# ML estimates for real and hypothetical materials (not simulated directly)

[ML-r²SCAN] Ge9N6Y4 in P6_3/mmc: cohesive energy = 5.02 eV/atom